Rough figures, taken from calculations and perturbed at random.

This section concerns fluorine substituting for carbon complexed with vanadium substituting for silicon in 4H-SiC, whose pair binding energy for F_C• + vanadium_Si• → (F_C-vanadium_Si)•• (energy cost of separating the pair) in approximate hybrid DFT (HSE06) is 1.58 eV.
Going by approximate r2SCAN+rVV10 with HSE06 band edges, the VBO (BiI3 − MoSeTe) for MoSeTe on BiI3 (remark: this method failed a lab check: barrier for holes) should be -2.43 eV.
For N_P at the In0.5Al0.5P/In0.5Ga0.5P(001) interface (2D concentration of 1.55×10¹⁴ atoms per cm²), approximate hybrid DFT (HSE06) gives the impurity segregation energy (interface minus bulk In0.5Al0.5P) as 0.0 eV.
For Mo_i diffusion in rhombohedral LaAlO3 (doubly positive, unpaired electrons: 4) (remark: If the spin changes on the way, to 2 unpaired electrons, the barrier in r2SCAN could be as low as 0.89 eV; If the spin changes on the way, to 2 unpaired electrons, the barrier in HSE06 could be as low as 0.89 eV; If the spin changes on the way, to 0 unpaired electrons, the barrier in r2SCAN in the smaller cell could be as low as 1.03 eV; In r2SCAN, in the smaller cell, this record's own spin lies at only 1.24 eV at the highest saddle of the path with 0 unpaired electrons), the approximate DFT (r2SCAN) migration barrier in all three dimensions is about 2.2 eV.
If you need the highest saddle-point energy for solute jumps for vacancy-assisted diffusion of substitutional ruthenium on rhodium sites in fcc Rh, approximate DFT (r2SCAN) gives 2.2 eV.
Checked the approximate DFT (r2SCAN) ΔE relative to the closest pair (lowest found, q = 0, d = 4.21 Å) for the lithium–scandium complex (Li_Mg–Sc_Mg) in rock-salt MgO and got 0.13 eV.
With the approximate r2SCAN+rVV10 with HSE06 band edges functional, the hole barrier height for I4/mcm Ta2Ni(211) on F-43m CdTe(110) (remark: this method failed a lab check: a barrier's change between two metals on one substrate) works out to about 1.08 eV.
